orthorhombic PtKP (Pnma), at 300 kelvin by ML-DFT (r2SCAN) -> median relaxation time of heat-carrying phonons 6.7 ps
MgCdGe2As4 (I-4), interstitial F by ML-r²SCAN+rVV10, against HSE06's band edges -> deepest defect level measured from the nearest band edge 0.261 eV
Na(110) on top of TaAs(101), fit 4 by ML-r²SCAN+rVV10 -> shortest interatomic distance across the interface 2.80 Å
Ac2Ti3O9 (C2/m) by ML-PBE0 -> crystal density 7.00 g/cm^3
rhombohedral lithium metaphosphate (R-3) by ML-DFT (r2SCAN) -> Debye temperature from the first moment of the phonon density of states 1036 K
Pd3SnTe2 (P21/m) by ML-DFT (r2SCAN) -> visible light transmission (VLT) through a 10 nm film 28.0 %
Cu3Al2GaSe6 (C2) by ML-r²SCAN shifted to the HSE06 gap -> direct-transition absorption coefficient α(589 nm) 1.6 per μm
cubic Sb5Te8 (F-43m) by ML-r²SCAN+rVV10 -> universal anisotropic index 0.98
monoclinic YLi5O4 (P2/m) by ML-DFT (r2SCAN) -> me* (DOS) 1.07 m0
tetragonal Zn2Ba3O5 (P4/mmm) by ML-DFT (r2SCAN) -> estimated derivative of the band gap with respect to ln V -1.49 eV
orthorhombic S4H4YbF4N2NbO (Cmce) by ML-r²SCAN and r²SCAN+rVV10 -> optical refractive index 1.97
orthorhombic Ta3Ir2Sc (Pnma) by ML-DFT (r2SCAN) -> spin polarization at the Fermi level 6 %
triclinic AgFr2AsSe4 (P-1) by ML-r²SCAN with spin–orbit coupling -> SOC-induced conduction-band spin splitting 0.0 meV
Y3PO3 (C2/m) by ML-DFT (r2SCAN) -> maximum polar LO phonon wavenumber 617 1/cm
rhombohedral CrIn3Hg2S8 (R-3m) by ML-r²SCAN and HSE06 -> sub-bandgap reflectance 0.212
tetragonal Sr2Si3Ir2Rh3 (I4mm) by ML-DFT (r2SCAN) -> crystal density 8.85 g/cm^3